hexagonal Sc2Pd3Fe (P6_3/mmc, No. 194) by ML-DFT-r2SCAN => ω_p 2.53 eV
hexagonal Ta2Co3Zn (P6_3/mmc, No. 194) by ML-DFT-r2SCAN => ω_p 2.71 eV
orthorhombic Zr9Ir5Rh10 (Cmmm, No. 65) by ML-DFT-r2SCAN => ω_p 3.46 eV
Ti7Al3B20 (Pmmm) by ML-DFT-r2SCAN => ω_p 3.53 eV
orthorhombic YScGaAl (Pmmn, No. 59) by ML-DFT-r2SCAN => ω_p 3.23 eV
orthorhombic Pt3Al2Sn (Cmcm, No. 63) by ML-DFT-r2SCAN => ω_p 5.51 eV
monoclinic La6Ge2Se3S (C2/m, No. 12) by ML-r2SCAN+rVV10 => ω_p 3.26 eV
orthorhombic Y11Ir4In9 (Cmmm, No. 65) by ML-DFT-r2SCAN => ω_p 2.81 eV
rhombohedral SrY3Rh8 (R3m, No. 160) by ML-DFT-r2SCAN => ω_p 3.97 eV
orthorhombic CaMn5Al8Fe2 (Imm2, No. 44) by ML-DFT-r2SCAN => ω_p 1.96 eV
tetragonal CaNb2Al4 (I4/mmm, No. 139) by ML-DFT-r2SCAN => ω_p 3.81 eV
orthorhombic LaMgZrIr (Cmcm, No. 63) by ML-DFT-r2SCAN => ω_p 3.05 eV
orthorhombic Ga7V2Te2 (Imm2, No. 44) by ML-DFT-r2SCAN => ω_p 2.09 eV
orthorhombic Mg6Pd5Sn (Cmmm, No. 65) by ML-DFT-r2SCAN => ω_p 5.77 eV
orthorhombic Sr3Pd2Zn9 (Immm, No. 71) by ML-DFT-r2SCAN => ω_p 4.23 eV
orthorhombic HoNiSi2 (Cmcm, No. 63) by ML-r2SCAN, from the Fermi surface => average plasma frequency 4.85 eV